AuNiGa2 (C2, No. 5) | ML-r²SCAN | modulus of elasticity in shear 45.4 GPa
LiGaSiO4 (Pna21, No. 33) | ML-r²SCAN | modulus of elasticity in shear 39.5 GPa